ML estimates:

We ran ML-DFT-r2SCAN on Ti(PO4)F [C2/c] (at 300 K) and found that its lattice thermal conductivity κ_l in the absence of isotopic disorder is 6.6 W/(m·K).

We ran ML-DFT-r2SCAN on RbNaSe [P4/nmm] (at 300 K) and found that its lattice thermal conductivity κ_l in the absence of isotopic disorder is 1.72 W/(m·K).

We ran ML-r²SCAN+U on NiMnB₂O₅ [#14] (temperature: 300 K) and found that its lattice thermal conductivity κ_l in the absence of isotopic disorder is 6.3 W/(m·K).

When Rb₂P₂Se₆ [#71] (temperature: 300 K) is calculated with ML-r²SCAN+rVV10, the lattice thermal conductivity κ_l in the absence of isotopic disorder is 0.54 W/(m·K).

We ran ML-DFT-r2SCAN on aluminum orthotantalate (AlTaO₄) [#13] and found that its Tr(κ_L)/3 of the isotopically pure material at 300 K (BTE, r2SCAN functional) is 11.6 W/(m·K).

We ran ML-DFT-r2SCAN on Nb₂CdO₄ [#88] (temperature: 300 K) and found that its lattice thermal conductivity κ_l in the absence of isotopic disorder is 9.9 W/(m·K).

When Gd₅GeRuO₁₁ [#107] (temperature: 300) is calculated with ML-DFT-r2SCAN, the Tr(κ_L)/3 of the isotopically pure material at 300 K (BTE, r2SCAN functional) is 3.15 W/(m·K).

We ran ML-r²SCAN+rVV10 on Sb₂Te₂Se [#164] and found that its Tr(κ_L)/3 of the isotopically pure material at 300 K (BTE, r2SCAN functional) is 1.75 W/(m·K).

We ran ML-DFT-r2SCAN on Ba₂La₂SO₃F₄ [#176] (temperature: 300 K) and found that its lattice thermal conductivity κ_l in the absence of isotopic disorder is 2.23 W/(m·K).

When Sr₂Li₆CaGe₃O₁₂ [#121] (temperature: 300 K) is calculated with ML-DFT-r2SCAN, the lattice thermal conductivity κ_l in the absence of isotopic disorder is 2.66 W/(m·K).

We ran ML-DFT-r2SCAN on LiBa₂AgB₂S₆ [#14] (temperature: 300) and found that its Tr(κ_L)/3 of the isotopically pure material at 300 K (BTE, r2SCAN functional) is 0.48 W/(m·K).

We ran ML-r²SCAN+rVV10 on InGa₂Sb₃ [#9] and found that its Tr(κ_L)/3 of the isotopically pure material at 300 K (BTE, r2SCAN functional) is 13.6 W/(m·K).